{"formula": "monolayer PtSe2 on Pd(111)", "xc": "ML-r2SCAN+rVV10", "unrelaxed work of separation [J/m²]": 1.69}
{"formula": "Cu(111)–1L-WSSe (Se side down) interface", "xc": "ML-r2SCAN+rVV10", "unrelaxed work of separation [J/m²]": 0.73}
{"formula": "AuAl2(111)–1L-BiOI interface", "xc": "ML-r2SCAN+rVV10", "unrelaxed work of separation [J/m²]": 0.34}
{"formula": "monolayer BiOCl on CoSi2(110)", "xc": "ML-r2SCAN+rVV10", "unrelaxed work of separation [J/m²]": 0.27}
{"formula": "Ag(111)–1L-WSSe (Se side down) interface", "xc": "ML-r2SCAN+rVV10", "unrelaxed work of separation [J/m²]": 0.61}
{"formula": "VTe2–1L-PtTe2 interface", "xc": "ML-r2SCAN+rVV10", "unrelaxed work of separation [J/m²]": 0.30}
{"formula": "VS2–1L-MoSSe (S side down) interface", "xc": "ML-r2SCAN+rVV10", "unrelaxed work of separation [J/m²]": 0.34}
{"formula": "monolayer arsenene on Cd(10-10)", "xc": "ML-r2SCAN+rVV10", "unrelaxed work of separation [J/m²]": 0.39}
{"formula": "Al(111)–1L-MoSSe (Se side down) interface", "xc": "ML-r2SCAN+rVV10", "unrelaxed work of separation [J/m²]": 0.41}
{"formula": "monolayer ZrSe2 on Co(0001)", "xc": "ML-r2SCAN+rVV10", "unrelaxed work of separation [J/m²]": 1.23}
{"formula": "CuZn(110)–1L-PdS2 interface", "xc": "ML-r2SCAN+rVV10", "unrelaxed work of separation [J/m²]": 1.00}
{"formula": "RhTe2–1L-GeS interface", "xc": "ML-r2SCAN+rVV10", "unrelaxed work of separation [J/m²]": 0.35}